Learned estimates of DFT results (not first-principles results):

[ML-r2SCAN+U] RbLuNiO3 (Cmcm): total magnon bandwidth W_mag = 17.5 meV
[ML-r²SCAN] Nb8FeTcC5N5 (C2/c): minimum plasma frequency = 2.00 eV
[ML-r²SCAN] Ca3LaVSn3O3 (P2/m): reflectance at 633 nm = 44.1 %
[ML-r²SCAN] BiPt3Zn2 (P6/mmm): position of the reflectivity dip = 566 nm